formula & functional & interface energy per unit area [J m⁻²] \\
\hline
Hf in contact with 6H-SiC(000-1) & ML-r2SCAN meta-GGA & -0.61 \\
Sn4As3 in contact with AlGaN2(000-1) & ML-r2SCAN meta-GGA & 1.73 \\